Learned estimates of DFT results for real and hypothetical materials.

amorphous Si81Mg19 oxide was studied in ML-r2SCAN (remark: a learned potential made the glass), where its predicted gap with tail states equals 4.57 eV.